crystal; space group; case; method; remark; result
orthorhombic Ga9Rh2Y3; Immm; -; ML-r²SCAN; -; absorption cross section per unit volume of a small sphere in water from 700 to 1350 nm 3.89 μm²/μm³
Zn7Mo6O24; P62; -; ML-HSE; -; mean atomic volume 14.4 Å3/atom
triclinic VPd2S6; P-1; -; ML-r2SCAN+rVV10; -; elastic stiffness C12 23 GPa
Ba2V2Cu15; P31m; -; ML-r²SCAN; -; magnetization M 0.001 μB/atom
CaLu2ZrTe6; Fdd2; -; ML-HSE; -; estimated direct gap Eg^dir 1.14 eV
orthorhombic CaGe2Ga2; Cmcm; -; ML-r²SCAN; -; figure of merit ρ0λ 36.1 ×10⁻¹⁶ Ω m²
orthorhombic TiSc2O5; Pnma; N on the O site, in the growth regime where the defect forms most readily; ML-r2SCAN with HSE06 band edges; further charges may be stable; ΔEf(q = -1) with the Fermi energy at the VBM 4.21 eV
triclinic SnCo3Li4O12; P-1; evaluated at temperature T = 300 K; ML-r2SCAN+U; -; median lifetime of heat-carrying phonons 5.8 ps
orthorhombic CdRhTi; Pnma; -; ML-r2SCAN+rVV10; -; magnetization M 0.000 μB/atom
tetragonal CoHfAs2; P4/nmm; -; ML-r²SCAN; -; interband imaginary permittivity ε″ at 0.75 eV 53
Hf2AlGe3; Amm2; -; ML-r²SCAN; -; lowest bulk plasmon energy 18.2 eV
monoclinic VMgYO5; P2_1/c; -; ML-r²SCAN; -; ⟨ħω_LO⟩ 65.7 meV
rhombohedral CsCrGe2O6; R-3; -; ML-r2SCAN+U; -; magnetisation μ0M 0.054 T
orthorhombic HgBaTe2; Pnma; -; ML-r2SCAN+rVV10; -; vibrational free energy at 200 K -38.6 meV/atom
monoclinic Ti2Rb2Se5; C2/m; -; ML-r2SCAN + SOC; -; spin-splitting parameter α of the valence band 0.0000 eV Å
Ga6CuAl; P4/mmm; -; ML-r2SCAN+rVV10; -; magnetisation μ0M 0.041 T